Ca5La2O8 (Immm), La vacancy (VLa)
functional: ML-r2SCAN with HSE06 band edges
remark: further charges may be stable
(0/-1) defect level below the bottom of the conduction band: 3.77 eV

SrN2O6(110) [Pa-3]/CdZnTe2(100) [P-4m2] [zincblende (110)] interface
functional: ML-r2SCAN+rVV10 with HSE06 band edges
electron barrier from CdZnTe2 into SrN2O6: 0.14 eV

YAlH6 (R-3m)
functional: ML-r2SCAN shifted to the HSE06 gap
index of refraction along c at a wavelength of 589 nm: 2.40

ordered Cs0.5Rb0.5BrO3 (P-1)
functional: ML-DFT-r2SCAN
zero-point energy correction: 53.8 meV/atom